At the ML-r2SCAN level, In₂YCu₉ (R-3m, No. 166) shows an interband ε2 (1.5 eV) of 22.2.
According to ML-r2SCAN, Nb₇Co₅Ge₄ (P3m1, No. 156) has an interband ε2 (1.5 eV) of 32.9.
At the ML-r2SCAN level, Ca₂ZrZn₅RhAu₃ (Pm, No. 6) shows an interband ε2 (1.5 eV) of 24.6.
At the ML-r2SCAN level, Ta₂Fe₅TiB₂ (P4/mbm, No. 127) shows an interband ε2 (1.5 eV) of 25.9.
According to ML-r2SCAN, MgHfIrPt (P4mm, No. 99) has an interband ε2 (1.5 eV) of 20.0.
At the ML-r2SCAN level, Sc₂₄Ti₆Al₂₃Co₁₀ (Immm, No. 71) shows an interband ε2 (1.5 eV) of 28.2.
According to ML-r2SCAN, Sm₃HfC (Pm-3m, No. 221) has an interband ε2 (1.5 eV) of 19.7.
At the ML-r2SCAN level, LaMg3Co (P21/m) shows an interband ε2 (1.5 eV) of 29.1.
According to ML-r2SCAN, Y₂Rh₃ZnGe₄ (P-4m2, No. 115) has an interband ε2 (1.5 eV) of 16.7.
According to ML-r2SCAN, LaZn5Pt3Rh3 (P2/m) has an interband ε2 (1.5 eV) of 26.8.
According to ML-r2SCAN, Sr2Ir2Ni (Immm) has an interband ε2 (1.5 eV) of 13.6.
At the ML-r2SCAN level, La₃Ag₄In₂ (C2/m, No. 12) shows an interband ε2 (1.5 eV) of 21.3.